Estimates, from a fitted model

For each compound: ML-estimated formation enthalpy per atom [eV/atom]; ML-estimated volume per atom [Å³/atom]; ML-estimated room-temperature thermal conductivity [W/(m K)]; ML-estimated coefficient of linear thermal expansion [ppm/K]
AgRb₂Cl₃ -1.72, 30.9, 0.58, 32.3
In₂P₃O₅F₅ -2.38, 16.10, 2.5, 25.1
gallium(III) hydride 0.17, 13.24, 6.0, 27.1
Eu₂CsBr₃Cl₃ -2.42, 31.1, 0.9, 26.4
GaBi₂PPb₃S₁₀ -0.50, 24.5, 0.53, 13.9
Ni₅Al -0.30, 11.27, 48, 12.3
Co₂OF₂ -1.92, 10.98, 4.8, 13.0
Cd₂Cs₆SbBr₁₅ -1.51, 37.6, 0.34, 34.5
Ta₇Se₃S -0.62, 18.64, 3.4, 9.6
Cr₀.₀₆Te₁.₉₂Rh₀.₉₄ -0.42, 22.4, 9, 11.4
CeHf -0.08, 28.2, 12, 8.3
OsF4 -1.68, 13.26, 3.1, 18.5
Ti₃Rb₃Se₁₁ -1.08, 28.3, 0.8, 25.7
TmPS4 -1.18, 22.5, 2.1, 11.4
Zn₄O₃ (#141) -1.45, 12.00, 4.3, 10.5
Tb2Pt2O7 -2.23, 12.06, 5.5, 7.1